## ordered In0.25Al0.75N (space group Pm, No. 6), indium-site iron (FeIn)
ML-r2SCAN with HSE06 band edges results
remark: further charges may be stable
transition level above valence band (+1/0): 0.7 eV

## Sr3Al2N4 (space group C2/c, No. 15), aluminum-on-nitrogen antisite (AlN)
ML-HSE06 results
remark: further charges may be stable
transition level above valence band (+1/0): 1.7 eV

## Ho2TeS2 (space group R3m), I on Te's site
ML-DD-RSH-CAM results
remark: further charges may be stable; 4f levels left out
transition level above valence band (+1/0): 2.3 eV

## CaAlO(BO3) (space group Ccc2, No. 37), calcium-site lithium (LiCa)
ML-DD-RSH-CAM results
remark: further charges may be stable
transition level above valence band (+1/0): 2.5 eV

## TbInO3 (space group P2_1, No. 4), interstitial hydrogen (H_i)
ML-HSE06 results
remark: further charges may be stable; 4f levels left out
transition level above valence band (+1/0): 3.6 eV

## Cu2CoSeO6 (space group P-1, No. 2), cobalt self-interstitial (Co_i)
ML-r2SCAN with HSE06 band edges results
remark: further charges may be stable
transition level above valence band (+1/0): 1.7 eV

## Sr9Ge5 (space group C2), Sr on Ge's site
ML-HSE06 results
remark: further charges may be stable
transition level above valence band (+1/0): 0.5 eV

## NH4VBr3 (space group P6_3, No. 173), nitrogen self-interstitial (N_i)
ML-r2SCAN with HSE06 band edges results
remark: further charges may be stable
transition level above valence band (+1/0): 1.1 eV

## Ca3Ga2P4 (space group C2/c, No. 15), calcium-site lanthanum (LaCa)
ML-r2SCAN with HSE06 band edges results
remark: further charges may be stable
transition level above valence band (+1/0): 1.5 eV

## BeTiN2 (space group I-42d), N vacancy
ML-HSE06 results
remark: further charges may be stable
transition level above valence band (+1/0): 2.7 eV

## CaCO3 (space group P2_1, No. 4), oxygen self-interstitial (O_i)
ML-r2SCAN with HSE06 band edges results
remark: further charges may be stable
transition level above valence band (+1/0): 0.8 eV

## Ca3AsCl3 (space group Pm-3m), S on As's site
ML-r2SCAN+rVV10 with HSE06 band edges results
remark: further charges may be stable
transition level above valence band (+1/0): 2.7 eV

## Zn4(Bi2S6)3 (space group C2/m), Bi vacancy
ML-r2SCAN+rVV10 with HSE06 band edges results
remark: further charges may be stable
transition level above valence band (+1/0): 0.5 eV

## MgZn3S4 (space group C2), S on Zn's site
ML-r2SCAN with HSE06 band edges results
remark: further charges may be stable
transition level above valence band (+1/0): 0.8 eV

## cubic ZrOS, zirconium-site tantalum (TaZr)
ML-r2SCAN with HSE06 band edges results
remark: further charges may be stable
transition level above valence band (+1/0): 2.8 eV

## CaC2 (space group I4/mmm), S on C's site
ML-HSE06 results
remark: further charges may be stable
transition level above valence band (+1/0): 1.8 eV